Estimates, from a fitted model

CdRe2I2N2Cl8; ML-estimated melting point; 500 K
Cs$_{2}$La$_{4}$S$_{7}$; ML-estimated fundamental band gap; 3.34 eV
C$_{4}$H$_{19}$Rb$_{19}$Hg$_{7}$O$_{4}$Se$_{19}$; ML-estimated fundamental band gap; 2.33 eV
MnAl$_{0.9}$Si$_{0.1}$; ML-estimated bulk modulus; 107 GPa